orthorhombic Au1 Ni3 Yb2 (P2₁2₁2, No. 18) by ML-r2SCAN meta-GGA => width of hyperbolic range 0.000 eV
rhombohedral Cu4 K1 Sn2 (R3̄m, No. 166) by ML-r2SCAN meta-GGA (remark: probably metallic, and in good metals electrons carry most of the heat) => minimum lattice thermal conductivity 0.537 W/(m K)